| compound | symmetry | functional | CBM effective mass [m_e] |
|---|---|---|---|
| NaCuTe | P4/nmm, no. 129 | ML-r2SCAN, without spin-orbit coupling, over all directions | 0.16 |
| SnGeP4N8 | Pc, no. 7 | ML-r2SCAN+rVV10 | 1.1 |
| Cu12Te3O16(SO4)5 | Pm, no. 6 | ML-r2SCAN | 6 |
| CsCdP | P4/nmm, no. 129 | ML-r2SCAN+rVV10 | 0.25 |
| PdAl31O48 | Pmm2, no. 25 | ML-r2SCAN | 8 |
| H20Pb2I6N4O17 | Pc | ML-r2SCAN+rVV10 | 1.7 |
| MnSb4Se7 | Cm, no. 8 | ML-r2SCAN+rVV10 | 0.24 |
| TlTbS2 | R-3m, no. 166 | ML-r2SCAN | 0.9 |
| Pb(BaH4)3 | Pba2, no. 32 | ML-r2SCAN | 1.0 |
| PbMg11Te12 | P3m1, no. 156 | ML-r2SCAN | 0.4 |
| Sc3O4Br | Cmcm | ML-r2SCAN | 1.7 |
| BaBeCl4 | Pnna | ML-r2SCAN+rVV10 | 1.1 |
| ScInSSe | R3m, no. 160 | ML-r2SCAN+rVV10 | 0.8 |
| Nd3Sb4W2AuO18 | P-1, no. 2 | ML-r2SCAN | 2.3 |
| SrLaAgS2Se | Cmcm | ML-r2SCAN+rVV10 | 0.9 |
| K3(CO3)F | P6_3/m, no. 176 | ML-r2SCAN | 0.6 |
| Mn2HfWO8 | Cmmm | ML-r2SCAN+U | 1.6 |
| NaGaSnS4 | I-4 | ML-r2SCAN+rVV10 | 0.5 |
| Y6Sc4Al3AgS20 | P-3m1, no. 164 | ML-r2SCAN | 0.8 |
| Te2As2BrCl | P2_1, no. 4 | ML-r2SCAN+rVV10 | 0.4 |
| Rb3BaIn2Hf2SbO12 | P3m1, no. 156 | ML-r2SCAN | 0.4 |
| SnVO4 | I41md | ML-r2SCAN | 4 |
| K2MoO4 | R-3c, no. 167 | ML-r2SCAN | 6 |
| Sr2NpZrO6 | P222_1, no. 17 | ML-r2SCAN | 8 |
| Li8Ta3NbAg4S16 | P-43m, no. 215 | ML-r2SCAN | 3 |
| KClO3 | P2_13, no. 198 | ML-r2SCAN | 6 |
| ScSiBi3S9 | Cmc2_1, no. 36 | ML-r2SCAN+rVV10 | 0.8 |
| C6H6Au2O4Sn | C2/c, no. 15 | ML-r2SCAN+rVV10 | 1.1 |
| CuMoF5 | Cmmm, no. 65 | ML-r2SCAN+U | 2.5 |
| Pb2Ti4O9F2 | C2/m, no. 12 | ML-r2SCAN | 2.5 |
| K2Na2HgAs2 | R-3m, no. 166 | ML-r2SCAN+rVV10 | 0.26 |
| LaTa2O5N | P2_1, no. 4 | ML-r2SCAN | 1.2 |